crystal & space group & method & bare plasma frequency ω$_{pl}$ [eV] \\
\hline
Ba8Ni21As8Ir3 & Cmmm & ML-r2SCAN & 1.89 \\